Machine-learning estimates, not calculations

When cubic scandium trialuminide (100) covered by FeB-type zirconium monogermanide (110) is calculated with ML-r2SCAN+rVV10, the ideal work of separation (W_sep) is 2.14 J/m^2. When cubic rubidium auride oxide (100) covered by hexagonal magnesium(0001) is calculated with ML-r2SCAN+rVV10 (remark: this method failed a lab check: work of separation), the ideal work of separation (W_sep) is 0.61 J/m^2.